Properties predicted by machine learning for materials that may not exist (not simulated directly):

| compound | symmetry | system | theory | remark | result |
|---|---|---|---|---|---|
| interface of Zn0.75Cd0.25Se0.25Te0.75 with GaAs0.25Sb0.75 (substrate: InAs0.625P0.375(001)) | - | - | ML-HSE06 + spin-orbit coupling | this method failed a lab check | valence band offset (first layer relative to the second layer) -0.7 eV |
| ZrTe2/single-layer GeS junction | - | - | ML-r²SCAN+rVV10 with HSE06 band edges | this method failed a lab check | electron barrier height 1.8 eV |
| Pt3Si(10-1) on GaAsO4(01-12) | - | - | ML-r²SCAN+rVV10 with HSE06 band edges | this method failed a lab check | electron barrier height 1.5 eV |
| Ba4Zn2Ga3 | C2/m | - | ML-r2SCAN meta-GGA | - | bulk modulus K 24 GPa |
| Li-natrolite (Li2Al2Si3O10·2H2O) | - | - | ML-r2SCAN meta-GGA | - | predicted Eg 5.7 eV |
| Zr2Ni4GaSb | P-3m1 | (10-13) face | ML-r2SCAN meta-GGA | - | surface energy 1.9 J m-2 |
| interface of In0.0625Al0.9375P with Al0.8125Ga0.1875As0.1875P0.8125 (substrate: GaAs0.4375P0.5625(001)) | - | - | ML-HSE06 + spin-orbit coupling | this method failed a lab check | valence band offset (first layer relative to the second layer) -0.2 eV |
| Pm-3m VRh3(110) on P63/mmc MoS2(0001) | - | - | ML-r²SCAN+rVV10 | this method failed a lab check | work of separation 1.8 J m-2 |
| non-crystalline FeZrB (atomic ratio Fe:Zr:B = 81:9:10) | - | - | ML-r2SCAN meta-GGA | a learned potential made the glass; the modulus is about 15% above a fully relaxed glass's | modulus of elasticity 139 GPa |
| Mg3WO6 | R-3 | Re on W's site | ML-DD-RSH-CAM | further charges may be stable | (-1/0) level relative to the valence band maximum 4.6 eV |
| P4/mmm Sr2Nb5O9(001) on F-43m Li2AgSb(110) | - | - | ML-r²SCAN+rVV10 with HSE06 band edges | this method failed a lab check | electron barrier height 0.9 eV |
| AlSbSe glass (atomic ratio Al:Sb:Se = 3:4:93) | - | - | ML-r²SCAN with HSE06's shift | a learned potential made the glass; this method failed a lab check | predicted optical band gap Eg from the Tauc plot 1.4 eV |
| Ra2PbThO6 | R-3 | - | ML-r2SCAN meta-GGA | - | formation enthalpy -2.8 eV per atom |
| KH6C4N13 | Pmma | - | ML-r²SCAN, quasi-harmonic to first order | - | average linear CTE at room temperature (r2SCAN) 29 ppm/K |
| MgTiCoRh | F-43m | - | ML-r2SCAN meta-GGA | - | shear modulus 74 GPa |
| ZrRu/AlN(10-10) Schottky contact | - | - | ML-r²SCAN with HSE06 band edges | this method failed a lab check | electron barrier height 2.5 eV |